Predictions of a model fitted to DFT for possibly hypothetical materials

gallium zirconium chloride Ga2ZrCl6 [P21/c, no. 14], (010) facet, from the bulk band edges | ML-DFT-HSE06 | valence band maximum below the vacuum level: 7.08 eV
MnPtTeO6 [P21212, no. 18], (001) facet | ML-r²SCAN+U+rVV10 | valence band maximum below the vacuum level: 6.69 eV
a-Zr0.4Te0.23In0.22Se0.15 | ML-r²SCAN+rVV10 (remark: a learned potential made the glass) | material density: 6.31 g cm⁻³
barium praseodymium gold sulfide BaPrAuS3 [Cmcm, no. 63], (150) facet, from the bulk band edges | ML-DFT-r2SCAN (remark: 4f levels left out) | valence band maximum below the vacuum level: 4.72 eV
Hf6AuBi intermetallic [Pm-3, no. 200] | ML-DFT-r2SCAN | free-carrier plasma frequency: 2.85 eV
titanium vanadium nitride Ti7V6N13 [R-3, no. 148] | ML-DFT-PBEsol | intrinsic resistivity at 300 K: 76 μΩ cm
Mn3Ta on amorphous SiO2 | ML-DFT-r2SCAN (remark: a learned potential made the glass) | unrelaxed W_sep: 1.92 J/m^2
amorphous Bi85Nb15 oxide | ML-r²SCAN+rVV10 (remark: a learned potential made the glass) | ΔEf: -1.62 eV per atom
La2HfCO2 [P63/mmc, no. 194], (10-11) facet | ML-DFT-r2SCAN | WF: 2.53 eV
HfNb5GeMo7Ir [Pnma, no. 62] | ML-DFT-r2SCAN | K0: 229 GPa
a-Se0.73Sb0.14Si0.13 | ML-r²SCAN+D3 (remark: a learned potential made the glass) | estimated gap without tail states: 1.55 eV
a-Te0.78Ga0.13Sb0.05Ge0.04 | ML-DFT-r2SCAN (remark: a learned potential made the glass) | dielectric constant κ (static): 30.9
strontium tin sulfide SrSnS3 [R-3, no. 148] | ML-r²SCAN+rVV10 | K0: 60 GPa
amorphous Zn77Ga18W5 oxide | ML-r²SCAN+rVV10 (remark: a learned potential made the glass) | ΔEf: -1.71 eV per atom
C7H9Cl2AlN [C2/m, no. 12] | ML-r²SCAN+rVV10 | electron effective mass: 6.6 m_0
sodium nickel oxide Na2NiO2 [Pmn21, no. 31] | ML-DFT-HSE06 | estimated VBM–CBM gap: 3.75 eV
film of Al3Lu on amorphous SiO2 | ML-DFT-r2SCAN (remark: a learned potential made the glass) | unrelaxed W_sep: 1.38 J/m^2
Nb2O5 [C2] | ML-r²SCANh | electronic part of the relative permittivity (εel): 5.39
TiVCo intermetallic [Cmcm, no. 63] | ML-DFT-PBEsol | intrinsic resistivity at 300 K: 25.9 μΩ cm
amorphous Zn72Sb17W11 oxide | ML-r²SCAN with HSE06's shift (remark: a learned potential made the glass; this method failed a lab check) | estimated optical band gap Eg from the Tauc plot: 3.15 eV
Au in Al at 400 K | ML-DFT-r2SCAN | ΔG_seg (bulk → GB): -0.47 eV
gadolinium vanadium tungsten oxide GdVW2O7 [R3m, no. 160] | ML-r²SCAN+U | K0: 181 GPa
Sr3Ca3SiSnS2O8 [P-1, no. 2] | ML-DFT-r2SCAN | hole mass: 3.08 m_0
zinc indium sulfide Zn3In8S13 [P42/n, no. 86] | ML-DFT-HSE06 | estimated VBM–CBM gap: 0.95 eV